{"formula": "β-Zr2O(PO4)2", "case": "at 300 K", "xc": "ML-r²SCAN", "κ_lat without phonon-isotope scattering [W m⁻¹ K⁻¹]": 5}